Compound, Space group, Case, Functional, Median free path (heat carriers) [nm]
monoclinic Rb2Gd6Sb2Te7, C2/m, at 300 K, ML-r2SCAN+rVV10, 20.7
orthorhombic SrTeSe3, Pnma, at 300 K, ML-r2SCAN+rVV10, 6.5
tetragonal AgCuCdGeSe4, I-4, at 300 K, ML-r2SCAN+rVV10, 31.0
orthorhombic AlCd3GaBi6S15, Fmm2, at 300 K, ML-r2SCAN+rVV10, 19.5